ML estimates for possibly hypothetical materials:

Within ML-DFT-PBEsol, Ta5Nb5Ag4N6 (R-3m) is found to have an electron-phonon resistivity at 300 K of 30.3 micro-ohm cm. monoclinic As2Te3(201) on cubic Cs2PtCl6(111) was studied in ML-r²SCAN+rVV10 with HSE06 band edges, where its valence-band edge of As2Te3 above that of Cs2PtCl6 equals 2.37 eV.